1. Ru(0001) on a K2NiF4-structured Sr2TiO4(001) substrate: ML-r2SCAN+rVV10 (remark: this method failed a lab check) work of separation W_sep 1.0 J/m²
2. O2S2SiTi in Pm: ML-r2SCANh ΔH_f -2.1 eV atom⁻¹